According to ML-r²SCAN+U and HSE06, monoclinic Cu2VO3(PO4) (space group Cm) has a static permittivity of 10.3.